Properties predicted by machine learning for possibly hypothetical materials (not first-principles results)

ZrBr2Cl2 (space group P2/c) by ML-r²SCAN with spin–orbit coupling → k-linear conduction-band spin-splitting coefficient 0.0000 eV Å